Within ML-r²SCAN+rVV10, a-TeTaOx (Te:Ta = 50:50) (remark: a learned potential made the glass) is found to have a formation energy of -2.13 eV per atom. Within ML-r²SCAN+rVV10, amorphous La35Si35Zr22B8 oxide (remark: a learned potential made the glass) is found to have a formation energy of -3.41 eV per atom. Within ML-r²SCAN+rVV10, a-SiC (atomic ratio Si:C = 45:55, density 2.297 g/cm³) (remark: a learned potential made the glass) is found to have a formation energy of 0.40 eV per atom. Within ML-r²SCAN+rVV10, amorphous As59Nb8Te33 (remark: a learned potential made the glass) is found to have a formation energy of 0.03 eV per atom. a-Ge–Sb–Se–S (41 at.% Ge, 34 at.% Sb, 18 at.% Se and 7 at.% S) was studied in ML-r²SCAN+rVV10 (remark: a learned potential made the glass), where its formation energy equals 0.03 eV per atom. Within ML-r²SCAN+rVV10, a-BiPbNbWOx (Bi:Pb:Nb:W = 68:15:9:8) (remark: a learned potential made the glass) is found to have a formation energy of -1.59 eV per atom. amorphous Fe58Si31Zr11 oxynitride with 36% N was studied in ML-r²SCAN+rVV10 (remark: a learned potential made the glass), where its formation energy equals -1.88 eV per atom. Within ML-r²SCAN+rVV10, a-ZrTiBaOx (Zr:Ti:Ba = 51:40:9) (remark: a learned potential made the glass) is found to have a formation energy of -3.52 eV per atom. amorphous Ga82Si18 oxide was studied in ML-r²SCAN+rVV10 (remark: a learned potential made the glass), where its formation energy equals -2.18 eV per atom. amorphous aluminum lanthanum yttrium oxide (Al₀.₆₉La₀.₂Y₀.₁₁O₁.₅) was studied in ML-r²SCAN+rVV10 (remark: a learned potential made the glass), where its formation energy equals -3.43 eV per atom. a-Si-La-O-N (cation ratio Si:La = 78:22, N/(N+O) = 0.21) was studied in ML-r²SCAN+rVV10 (remark: a learned potential made the glass), where its formation energy equals -2.71 eV per atom. Within ML-r²SCAN+rVV10, a-NbGaTaOx (Nb:Ga:Ta = 70:22:8) (remark: a learned potential made the glass) is found to have a formation energy of -2.71 eV per atom. amorphous Fe–Co–Mo–Nb alloy (61 at.% Fe, 20 at.% Co, 11 at.% Mo and 8 at.% Nb) was studied in ML-r2SCAN (remark: a learned potential made the glass), where its formation energy equals 0.17 eV per atom. Within ML-r²SCAN+rVV10, a-Sb–Te–Se (46 at.% Sb, 23 at.% Te and 31 at.% Se) (remark: a learned potential made the glass) is found to have a formation energy of -0.05 eV per atom. a-Ge–Te–S (26 at.% Ge, 31 at.% Te and 43 at.% S) was studied in ML-r²SCAN+rVV10 (remark: a learned potential made the glass), where its formation energy equals -0.14 eV per atom. Within ML-r²SCAN+rVV10, a-Ga–Ge–As–Te (20 at.% Ga, 5 at.% Ge, 13 at.% As and 62 at.% Te) (remark: a learned potential made the glass) is found to have a formation energy of -0.09 eV per atom.